Pt8Al(2-1-12) surface (P-31m) was studied in ML-r2SCAN, where its work function φ equals 5.45 eV.